Machine-learning estimates for real and hypothetical materials

* Lu5Ta3Ge4C [Pmn21]: ML-r2SCAN meta-GGA vibrational free energy (50 K) 31.9 meV/atom
* W2MoO6 [P4_2/mnm]: ML-r²SCAN+U vibrational free energy (50 K) 69.2 meV/atom